Machine-learning estimates for real and hypothetical materials (not first-principles results).

[ML-r2SCAN+rVV10] rhombohedral AlF3 (01-12)/anosovite-type Ta3N5 (110) interface (remark: this method failed a lab check): interface separation energy = 0.93 J m⁻²
[ML-r2SCAN+rVV10] trigonal CaCd2Sb2 (0001)/hexagonal perovskite Ba5Ta4O15 (0001) interface (remark: this method failed a lab check): interface separation energy = 0.58 J m⁻²
[ML-r2SCAN+rVV10] P63/mmc AgCoO2(0001) on R3m InSe(0001) (remark: this method failed a lab check): interface separation energy = 1.00 J m⁻²
[ML-r2SCAN+rVV10] delafossite PtCoO2 (01-12)/cubic TiN (100) interface (remark: this method failed a lab check): interface separation energy = 2.14 J m⁻²
[ML-r2SCAN+rVV10] hexagonal AlB2 (0001)/orthorhombic CsS (010) interface (remark: this method failed a lab check): interface separation energy = 0.74 J m⁻²
[ML-r2SCAN+rVV10] trigonal HfTe2 (0001)/cubic perovskite KMgH3 (110) interface (remark: this method failed a lab check): interface separation energy = 0.22 J m⁻²
[ML-r2SCAN+rVV10] cubic SrTe (100)/tetragonal MgF2 (110) interface, coincidence cell 3 (remark: this method failed a lab check): interface separation energy = 0.50 J m⁻²
[ML-r2SCAN+rVV10] trigonal PtS2 (0001)/sulvanite-type Cu3TaTe4 (100) interface (remark: this method failed a lab check): interface separation energy = 0.49 J m⁻²
[ML-r2SCAN+rVV10] fcc Ni (100)/tetragonal CuInSe2 (110) interface (remark: this method failed a lab check): interface separation energy = 2.27 J m⁻²
[ML-r2SCAN+rVV10] P63/mmc AgCoO2(10-10) on R-3m B(11-20) (remark: this method failed a lab check): interface separation energy = 2.35 J m⁻²
[ML-r2SCAN+rVV10] hexagonal VB2 (10-12)/tetragonal XeF2 (110) interface (remark: this method failed a lab check): interface separation energy = 3.71 J m⁻²
[ML-r2SCAN+rVV10] rhombohedral InF3 (10-14)/hexagonal BN (0001) interface, coincidence cell 2 (remark: this method failed a lab check): interface separation energy = 0.24 J m⁻²
[ML-r2SCAN+rVV10] hexagonal Tc (10-10)/cubic FeNi3 (100) interface (remark: this method failed a lab check): interface separation energy = 5.03 J m⁻²
[ML-r2SCAN+rVV10] P-3m1 CaMg2N2(0001) on Pnma GeS(100) (remark: this method failed a lab check): interface separation energy = 0.80 J m⁻²
[ML-r2SCAN+rVV10] cubic Ge (111)/monoclinic BiVO4 (110) interface (remark: this method failed a lab check): interface separation energy = 0.92 J m⁻²
[ML-r2SCAN+rVV10] tetragonal FePt (001)/GdFeO3-type SrRuO3 (010) interface (remark: this method failed a lab check): interface separation energy = 4.49 J m⁻²
[ML-r2SCAN+rVV10] β-Co (100)/cubic perovskite RbCaF3 (100) interface (remark: this method failed a lab check): interface separation energy = 0.63 J m⁻²
[ML-r2SCAN+rVV10] hexagonal K3Sb (0001)/orthorhombic PtO2 (010) interface (remark: this method failed a lab check): interface separation energy = 1.95 J m⁻²
[ML-r2SCAN+rVV10] fcc Ni (110)/hexagonal MoSe2 (0001) interface (remark: this method failed a lab check): interface separation energy = 1.37 J m⁻²
[ML-r2SCAN+rVV10] cubic CsF (100)/cubic TiW (100) [bcc (100)] interface (remark: this method failed a lab check): interface separation energy = 0.92 J m⁻²
[ML-r2SCAN+rVV10] monoclinic ZrTe3 (001)/tetragonal CaO2 (001) interface (remark: this method failed a lab check): interface separation energy = 0.33 J m⁻²
[ML-r2SCAN+rVV10] cubic HoTl (110)/hexagonal YGa2 (10-11) interface (remark: this method failed a lab check): interface separation energy = 1.96 J m⁻²
[ML-r2SCAN+rVV10] orthorhombic TiGe2 (010)/cubic BAs (110) interface (remark: this method failed a lab check): interface separation energy = 1.67 J m⁻²
[ML-r2SCAN+rVV10] trigonal MgCl2 (0001)/M-GdNbO4 (22-1) interface (remark: this method failed a lab check): interface separation energy = 0.34 J m⁻²
[ML-r2SCAN+rVV10] orthorhombic MoO3 (100)/tetragonal Sn (100) interface (remark: this method failed a lab check): interface separation energy = 0.64 J m⁻²
[ML-r2SCAN+rVV10] cubic Laves phase NdMg2 (100)/hexagonal YCuO2 (11-22) interface, coincidence cell 2 (remark: this method failed a lab check): interface separation energy = 2.13 J m⁻²
[ML-r2SCAN+rVV10] cubic MgSe (100)/tetragonal ThOSe (001) interface (remark: this method failed a lab check): interface separation energy = 0.56 J m⁻²
[ML-r2SCAN+rVV10] P-3m1 CaCd2P2(0001) on P63mc InN(0001)A (remark: this method failed a lab check): interface separation energy = 1.70 J m⁻²
[ML-r2SCAN+rVV10] rhombohedral Bi2Te2Se (0001)/tetragonal SnO2 (110) interface (remark: this method failed a lab check): interface separation energy = 0.37 J m⁻²
[ML-r2SCAN+rVV10] Pmmn Cu3Sn(001) on R-3m CdCl2(0001) (remark: this method failed a lab check): interface separation energy = 0.26 J m⁻²
[ML-r2SCAN+rVV10] B1 LiF (100)/hexagonal NbN (10-10) interface (remark: this method failed a lab check): interface separation energy = 0.59 J m⁻²
[ML-r2SCAN+rVV10] cubic YPt3 (100)/full-Heusler Co2FeAl (111) interface (remark: this method failed a lab check): interface separation energy = 4.79 J m⁻²